Rough figures, taken from calculations and perturbed at random.

Within approximate r2SCAN, the minimum computed energy of the pair at 3.23 Å relative to the pair at its shortest separation (total charge 0) for a substitutional Cu impurity at the Zn site complexed with a substitutional F impurity at the O site in zinc monoxide (ZnO) comes to 0.51 eV.
Property: minimum computed energy of the pair at 4.76 Å relative to the pair at its shortest separation (total charge -4); system: Zn on Sn's site next to Zn on Sn's site in rutile SnO2 (P42/mnm) (remark: Zn_Sn–Zn_Sn(-4) may not be converged); approximate r2SCAN value: -0.43 eV.
Approximate r2SCAN minimum computed energy of the pair at 5.67 Å relative to the pair at its shortest separation (total charge -3) for a substitutional Li impurity at the Zn site complexed with a Zn-site vacancy in zinc monoselenide (ZnSe) (remark: Li_Zn–v_Zn can rearrange into a lower defect): about -0.2 eV.
Here the minimum computed energy of the pair at 3.64 Å relative to the pair at its shortest separation (total charge +1) for Ga on Al's site next to S on N's site in wurtzite AlN (P63mc) is given by approximate r2SCAN as about 0.1 eV.
Based on approximate r2SCAN, the minimum computed energy of the pair at 4.54 Å relative to the pair at its shortest separation (total charge +1) for a substitutional As impurity at the N site complexed with a substitutional Si impurity at the Ga site in gallium mononitride (GaN) is estimated at -0.07 eV.
